Surrogate-model predictions

At the ML-r2SCAN+rVV10 level, CuInS2 (110) on a Sr2NBr (10-14) substrate shows an interfacial work of separation of 0.8 J/m^2.
According to ML-r2SCAN+rVV10, I-42d CdSiAs2(101) on Pna21 ZnCl2(010) has an interfacial work of separation of 0.5 J/m^2.
According to ML-r2SCAN+rVV10, Pd2Ge (10-10) on a Nb3Ge (110) substrate has an interfacial work of separation of 4.3 J/m^2.
According to ML-r2SCAN+rVV10, RuAl (110) on a Ti3InN (111) substrate has an interfacial work of separation of 4.5 J/m^2.
At the ML-r2SCAN+rVV10 level, Fm-3m Pt(100) on P63/mmc ScAl3C3(0001) (remark: this method failed a lab check: work of separation) shows an interfacial work of separation of 3.2 J/m^2.
According to ML-r2SCAN+rVV10, NbTe4 (100) on a Bi2O2Te (101) substrate (remark: this method failed a lab check: work of separation) has an interfacial work of separation of 0.4 J/m^2.
According to ML-r2SCAN+rVV10, LaLuO3 (100) on a CaZrO3 (010) substrate has an interfacial work of separation of 1.5 J/m^2.
According to ML-r2SCAN+rVV10, P63/mmc Nb2GaC(0001) on I4/mmm ZrH2(101) has an interfacial work of separation of 3.3 J/m^2.
According to ML-r2SCAN+rVV10, FeS2 (100) on a Si (100) substrate has an interfacial work of separation of 1.8 J/m^2.
According to ML-r2SCAN+rVV10, WTe2 (001) on a ZnAl2S4 (111) substrate (remark: this method failed a lab check: work of separation) has an interfacial work of separation of 0.7 J/m^2.
At the ML-r2SCAN+rVV10 level, CuAl2 (110) on a Ge2Sb2Te5 (0001) substrate (remark: this method failed a lab check: work of separation) shows an interfacial work of separation of 0.6 J/m^2.
At the ML-r2SCAN+rVV10 level, SrWO4 (001) on a SrTiN2 (001) substrate shows an interfacial work of separation of 0.8 J/m^2.
According to ML-r2SCAN+rVV10, Mo3Si (110) on a PdHg (101) substrate has an interfacial work of separation of 3.1 J/m^2.
At the ML-r2SCAN+rVV10 level, I4/mcm Zr2Ni(110) on P-3m1 SrMg2Sb2(0001) (remark: this method failed a lab check: work of separation) shows an interfacial work of separation of 1.9 J/m^2.
At the ML-r2SCAN+rVV10 level, PdAs2 (111) on a Sb2Te2Se (0001) substrate (remark: this method failed a lab check: work of separation) shows an interfacial work of separation of 0.8 J/m^2.
According to ML-r2SCAN+rVV10, CuSe2 (010) on a Cu2O (110) substrate (remark: this method failed a lab check: work of separation) has an interfacial work of separation of 1.2 J/m^2.
According to ML-r2SCAN+rVV10, MoSi2 (101) on a Ni3S2 (21-31) substrate has an interfacial work of separation of 1.8 J/m^2.
According to ML-r2SCAN+rVV10, Fm-3m NdSe(100) on Pnma SrHfO3(010) (remark: this method failed a lab check: work of separation) has an interfacial work of separation of 1.7 J/m^2.
At the ML-r2SCAN+rVV10 level, CuTe (001) on a PbI2 (0001) substrate (remark: this method failed a lab check: work of separation) shows an interfacial work of separation of 0.2 J/m^2.
At the ML-r2SCAN+rVV10 level, IrSi (010) on a MoO3 (100) substrate (remark: this method failed a lab check: work of separation) shows an interfacial work of separation of 1.5 J/m^2.
According to ML-r2SCAN+rVV10, FePt (101) on an YAg (100) substrate has an interfacial work of separation of 3.7 J/m^2.
At the ML-r2SCAN+rVV10 level, Mo3Te4 (01-12) on a K2SnCl6 (110) substrate (remark: this method failed a lab check: work of separation) shows an interfacial work of separation of 0.4 J/m^2.
At the ML-r2SCAN+rVV10 level, Mo (110) on a cubic GaN (110) substrate (remark: this method failed a lab check: work of separation) shows an interfacial work of separation of 3.4 J/m^2.
According to ML-r2SCAN+rVV10, Cu3Sn (001) on a BaZrO3 (100) substrate (remark: this method failed a lab check: work of separation) has an interfacial work of separation of 0.9 J/m^2.
According to ML-r2SCAN+rVV10, Fm-3m PrH2(110) on Fm-3m Au(100) has an interfacial work of separation of 2.2 J/m^2.
According to ML-r2SCAN+rVV10, TmTl (100) on a Si (110) substrate (remark: this method failed a lab check: work of separation) has an interfacial work of separation of 3.1 J/m^2.
At the ML-r2SCAN+rVV10 level, BaNiO3 (10-10) on a Ta2O5 (100) substrate shows an interfacial work of separation of 0.9 J/m^2.
At the ML-r2SCAN+rVV10 level, WC (10-10) on a HfPdSn (110) substrate (remark: this method failed a lab check: work of separation) shows an interfacial work of separation of 3.5 J/m^2.
At the ML-r2SCAN+rVV10 level, Ca2V2O7 (001) on a ZnV2O6 (001) substrate shows an interfacial work of separation of 1 J/m^2.
At the ML-r2SCAN+rVV10 level, Ru (10-10) on a hexagonal CdS (10-10) substrate (remark: this method failed a lab check: work of separation) shows an interfacial work of separation of 2 J/m^2.
At the ML-r2SCAN+rVV10 level, ThN (100) on an Ir2Si (010) substrate shows an interfacial work of separation of 3.2 J/m^2.
At the ML-r2SCAN+rVV10 level, FeRh (100) on a RbLuS2 (10-14) substrate (remark: this method failed a lab check: work of separation) shows an interfacial work of separation of 1.5 J/m^2.